Estimates for ideal, clean interfaces

| formula | theory | remark | work of separation W$_{sep}$ [J m-2] |
|---|---|---|---|
| monoclinic ZrTe$_3$(001)/orthorhombic RuSb$_2$(010) interface | ML-r²SCAN+rVV10 | this method failed a lab check: work of separation | 0.53 |
| cubic HfN(100)/tetragonal Zr$_5$Te$_4$(110) interface | ML-r²SCAN+rVV10 | - | 1.25 |
| monoclinic Nb$_2$O$_5$(111)/rhombohedral RbTbSe$_2$(10$\bar{1}$4) interface | ML-r²SCAN+rVV10 | - | 0.7 |
| cubic CaSe(100)/rhombohedral KLaTe$_2$(10$\bar{1}$4) interface | ML-r²SCAN+rVV10 | - | 0.39 |
| P63mc CdSe(10-10) on Fm-3m Li2Se(111) | ML-r²SCAN+rVV10 | - | 0.51 |
| P6422 TaSi2(10-10) on R-3 Y6WO12(01-12) | ML-r²SCAN+rVV10 | this method failed a lab check: work of separation | 1.96 |
| hexagonal Hf$_5$Ge$_3$(10$\bar{1}$1)/1T'-MoTe$_2$(001) interface | ML-r²SCAN+rVV10 | - | 1.47 |
| bcc Ra(100)/cubic Li$_2$S(110) interface | ML-r²SCAN+rVV10 | this method failed a lab check: work of separation | 0.41 |
| hexagonal WN(10$\bar{1}$0)/hexagonal NiAs(10$\bar{1}$1) interface | ML-r²SCAN+rVV10 | - | 1.68 |
| Fd-3m Bi2Ir2O7(110) on P63/mcm Mn5Ge3(10-10) | ML-r²SCAN+rVV10 | - | 2.87 |
| rock-salt TbAs(100)/hexagonal K$_3$As(0001) interface | ML-r²SCAN+rVV10 | this method failed a lab check: work of separation | 0.57 |
| hexagonal LaGa$_2$(10$\bar{1}$2)/hexagonal NdGa$_2$(10$\bar{1}$2) interface | ML-r²SCAN+rVV10 | - | 3.01 |
| tetragonal TiAl$_3$(112)/fcc Ag(100) interface | ML-r²SCAN+rVV10 | - | 2.3 |
| monoclinic Ni$_3$Sn$_4$(20$\bar{1}$)/rhombohedral NaHoS$_2$(10$\bar{1}$1) interface | ML-r²SCAN+rVV10 | this method failed a lab check: work of separation | 0.97 |
| P6422 TaSi2(10-10) on P6/mmm ZrB2(0001) | ML-r²SCAN+rVV10 | - | 4.3 |
| fcc Au(111)/hexagonal Y$_5$Ge$_3$(0001) interface | ML-r²SCAN+rVV10 | - | 3.06 |
| hexagonal Ti$_2$AlC(0001)/hcp Tl(10$\bar{1}$0) interface | ML-r²SCAN+rVV10 | - | 2.33 |
| Au(001)–TiSi(210) interface | ML-r²SCAN+rVV10 | this method has passed no lab check, and failed one on pairs that react | 2.48 |
| hexagonal Dy(10$\bar{1}$0)/MAX-phase Zr$_2$InN(10$\bar{1}$0) interface | ML-r²SCAN+rVV10 | - | 1.97 |
| rhombohedral Sb(0001)/monoclinic Pd$_5$B$_2$(100) interface | ML-r²SCAN+rVV10 | - | 1.7 |
| P42/mnm TaO2(101) on I-42d CuInS2(103) | ML-r²SCAN+rVV10 | this method failed a lab check: work of separation | 1.73 |
| cubic TmMg(100)/cubic CaO(100) interface | ML-r²SCAN+rVV10 | this method failed a lab check: work of separation | 1.03 |
| cubic HfN(100)/bcc K(110) interface | ML-r²SCAN+rVV10 | - | 0.41 |
| hexagonal TaS$_2$(0001)/tetragonal Ba$_2$ZrO$_4$(001) interface | ML-r²SCAN+rVV10 | this method failed a lab check: work of separation | 0.6 |